Estimates from a network trained on simulations for possibly hypothetical materials (not calculations).

Calculations on FeHfSe2 in P3m1 with ML-DFT (r2SCAN) yield a rigidity modulus of 21.2 GPa. Calculations on Al3Ir25Pd6 in No. 139 with ML-DFT (r2SCAN) yield a rigidity modulus of 156 GPa. With ML-r2SCAN+rVV10, we obtain for Na2ZnGeO4 in No. 150 a rigidity modulus of 28.4 GPa. With ML-r2SCAN+rVV10, we obtain for LiMg3Nb3ZnSb4Ru4 in Pmm2 a rigidity modulus of 74 GPa. Calculations on Lu12Ta3SeO28 in P1 with ML-DFT (r2SCAN) yield a rigidity modulus of 82 GPa. With ML-DFT (r2SCAN), we obtain for Ni3AgN in No. 221 a rigidity modulus of 73 GPa. With ML-DFT (r2SCAN), we obtain for HfTaAg in No. 129 a rigidity modulus of 58 GPa. Calculations on CdGeTe2 in R3m with ML-r2SCAN+rVV10 yield a rigidity modulus of 14.8 GPa. With ML-DFT (r2SCAN), we obtain for Ce2Ti8GeSeS16 in No. 9 a rigidity modulus of 33.1 GPa. Calculations on Ag3MoSe7 in Pa-3 with ML-r2SCAN+rVV10 yield a rigidity modulus of 15.7 GPa. With ML-DFT (r2SCAN), we obtain for La2ZnGa2GeN6 in No. 26 a rigidity modulus of 72 GPa. With ML-DFT (r2SCAN), we obtain for LiScO2 in R-3m a rigidity modulus of 71 GPa. With ML-DFT (r2SCAN), we obtain for Ru2WGa in No. 123 a rigidity modulus of 121 GPa. With ML-r2SCAN+U+rVV10, we obtain for MgVMo(PO4)3 in No. 161 a rigidity modulus of 54 GPa. Calculations on Ba9SnO10 in P21 with ML-DFT (r2SCAN) yield a rigidity modulus of 28.1 GPa. With ML-DFT (r2SCAN), we obtain for Ca2Ti2C2N in No. 12 a rigidity modulus of 67 GPa. With ML-r2SCAN+rVV10, we obtain for C3H4BN2Cl3 in No. 2 a rigidity modulus of 5.8 GPa. With ML-DFT (r2SCAN), we obtain for PdTiCl6 in No. 43 a rigidity modulus of 5.7 GPa. With ML-DFT (r2SCAN), we obtain for YHf2B3 in P63mc a rigidity modulus of 116 GPa. Calculations on ZrNi2Te2 in Pnma with ML-DFT (r2SCAN) yield a rigidity modulus of 19.7 GPa. With ML-r2SCAN+rVV10, we obtain for RuIrO5 in No. 31 a rigidity modulus of 99 GPa. Calculations on Mn2FeSiC in No. 166 with ML-DFT (r2SCAN) yield a rigidity modulus of 92 GPa. With ML-r2SCAN+rVV10, we obtain for Ba9Sb2S6 in No. 162 a rigidity modulus of 17.9 GPa. With ML-DFT (r2SCAN), we obtain for HoBa2Pt8 in No. 160 a rigidity modulus of 56 GPa.